Surrogate-model predictions for known or invented materials:

1. MgSiO3 [#148], fluorine atom occupying an oxygen lattice site: ML-hybrid DFT (HSE06) (remark: further charges may be stable) trap level Et − Ev (0/-) 7.28 eV